Estimates, from a fitted model

Columns: ML-estimated atomic volume [Å³]; ML-estimated formation enthalpy [eV per atom]
BaAg2Sn0.92Si0.08Se4: 28, -0.82
Fe3AgAs3Na2O12: 12.6, -1.59
NaZn4P3: 18.9, -0.39
YbNiMo2O8: 13.2, -2.34
H28C12ClO: 8.4, -0.16
Ta4AlTe8: 27, -0.51
Y2Si9N36Ti: 15.5, -0.30
Ba2CoO2Cu1.45Ni0.5S2: 17.3, -1.62
RbEuBr3: 38, -2.26
AgH4N3C2O2: 10.5, -0.34
Na6Tm3P5: 22, -0.98
EuGa3H6C6N6O3: 13.1, -0.56
Cs5Mo21Li0.06S22.94: 23, -0.89
Ca2CCl2O3: 16.7, -2.58
hexagonal Na3TmSi2O7 (P6_3/m, hexagonal): 13.2, -3.01
H3C6Te2S2N3Cl: 16.2, 0.21
HoBrO: 19.9, -3.29
Sr4V2RuO11: 13.9, -2.76
C2Se3I: 26, 0.45
Er2NiS5: 18.9, -1.61
La3Si3Br2: 26, -1.35
Sr9Mn8O24: 12.0, -2.58
HgAg2HfS4: 22, -0.69
CeB4Os4: 12.4, -0.39